Machine-learning estimates, not calculations

estimated HSE gives substitutional S complexed with substitutional Zr in elemental silicon-I (remark: shallow levels aren't counted) a transition level above valence band (+2/+1) of 0.48 eV.
estimated HSE gives W on Al's site next to a vacancy of O in alpha-Al2O3 (space group R-3c) (remark: shallow levels aren't counted) a transition level above valence band (+1/0) of 5.09 eV.
ML-r²SCAN gives diffusion of interstitial Zr in β-trisilicon tetranitride (q = +4) a migration barrier of 0.69 eV.
surrogate HSE predicts that Zr-site Na complexed with an interstitial Na atom in m-zirconium oxide has a binding energy (positive if they attract) (Na_Zr(+1) + Na_i(+1) → Na_Zr–Na_i(+2)) of 0.26 eV.
ML-estimated HSE predicts that Sn on Hf's site next to interstitial Co in monoclinic HfO2 (space group P21/c) has a binding energy (positive if they attract) (between neutral defects) of 0.31 eV.
surrogate HSE gives Al on Si's site next to Li on C's site in 4H-SiC (space group P63mc) (remark: shallow levels aren't counted) a transition level above valence band (+1/0) of 1.03 eV.
estimated HSE gives N-site C complexed with Al-site La in wurtzite aluminium nitride a binding energy (positive if they attract) (Fermi level at the conduction band's bottom) of -0.09 eV.
surrogate HSE predicts that Be on Si's site next to Be on Si's site in α-quartz SiO2 (space group P3221) (remark: shallow levels aren't counted) has a transition level above valence band (-1/-2) of 3.42 eV.
surrogate HSE predicts that O-site S complexed with Zn-site Sb in wurtzite zinc(II) oxide (remark: shallow levels aren't counted) has a transition level above valence band (+3/+2) of 1.5 eV.
ML-estimated HSE gives Si-site Ge complexed with a Si monovacancy in sinoite (disilicon dinitride oxide) a binding energy (positive if they attract) (between neutral defects) of 0.42 eV.
surrogate HSE predicts that Mo on Ga's site next to interstitial Co in beta-Ga2O3 (space group C2/m) (remark: shallow levels aren't counted) has a transition level above valence band (+3/+2) of 2.01 eV.
estimated HSE gives the Se–vacancy pair moving on the O sublattice in α-quartz germanium oxide (q = +2) a migration barrier of 2.97 eV.
ML-HSE predicts that O-site As complexed with Ga-site Y in indium gallium zinc oxide (space group P2/m, #10) (ordered alloy structure) has a binding energy (positive if they attract) (As_O(+1) + Y_Ga(0) → As_O–Y_Ga(+1)) of 0.24 eV.
ML-estimated HSE predicts that Ga on O's site next to interstitial Co in HfSiO4 (space group I41/amd) has a binding energy (positive if they attract) (Ga_O(+1) + Co_i(+2) → Ga_O–Co_i(+3)) of 0.37 eV.
surrogate HSE gives N-site As complexed with an interstitial vanadium atom in wurtzite gallium(III) nitride (space group P6₃mc, #186) a binding energy (positive if they attract) (Fermi level at the valence band's top) of 0.06 eV.
estimated HSE gives Mg-site Al complexed with an interstitial Na atom in B1 magnesia (remark: shallow levels aren't counted) a transition level above valence band (+2/0) of 6.33 eV.
ML-predicted HSE gives O-site P complexed with an In monovacancy in bixbyite indium sesquioxide (remark: shallow levels aren't counted) a transition level below conduction band (+2/+1) of 0.29 eV.
ML-estimated HSE predicts that La-site In complexed with interstitial O in A-lanthanum(III) oxide has a binding energy (positive if they attract) (In_La(-2) + O_i(-2) → In_La–O_i(-4)) of 0.15 eV.
ML-predicted r²SCAN gives diffusion of interstitial Ga in orthorhombic yttrium trifluoride (q = +1) a migration barrier of 0.88 eV.
ML-HSE gives substitutional Be complexed with an interstitial Cu atom in cubic diamond (carbon) (remark: shallow levels aren't counted) a transition level above valence band (+1/0) of 0.56 eV.
surrogate HSE predicts that As on the Ga site complexed with an interstitial Mn atom in zinc-blende gallium(III) arsenide (space group F-43m, #216) (remark: shallow levels aren't counted) has a transition level above valence band (+1/0) of 0.96 eV.
ML-HSE gives Mg on B's site next to a vacancy of B in cubic BAs (space group F-43m) (remark: shallow levels aren't counted) a transition level above valence band (-1/-2) of 1.14 eV.
ML-estimated r²SCAN predicts that diffusion of interstitial Pd in zinc-blende gallium(III) antimonide (q = 0) has a migration barrier of 0.32 eV.